Formula	Functional	Areal energy density of the interface [J/m2]
yttrium contact on c-BN(110)	ML-DFT (r2SCAN)	1.04
PtCoO2 contact on zinc sulfide (001)	ML-DFT (r2SCAN)	-0.98
tungsten digermanide contact on AlGaAs2(001)	ML-DFT (r2SCAN)	1.37
holmium contact on α-Ga2O3(11-20)	ML-DFT (r2SCAN)	-7.10